Properties predicted by machine learning for possibly hypothetical materials:

the potassium scandium ruthenium sulfide K3Sc8Ru6S8 (No. 147) was studied in ML-r2SCAN meta-GGA, where its estimated energy band gap equals 0.0 eV.
glassy Sr25Sb19Te6Se50 was studied in an ML model of a learned potential, where its mass density ρm equals 4.9 g cm⁻³.